Calculated results with some random noise added

approximate HSE06 run on hafnium dioxide (space group Pca2_1), O_i-O_i associate finished: binding energy (positive = bound) for O_i (q = -2) + O_i (q = 0) -> (O_i–O_i) (q = -2) = 0.1 eV
approximate HSE06 run on wurtzite GaN (space group P63mc), Cd on Ga's site next to interstitial F (remark: Cd_Ga–F_i can rearrange into a lower defect; F_i can rearrange into a lower defect) finished: binding energy (positive = bound) for E_F = E_v + E_g/2 = -0.43 eV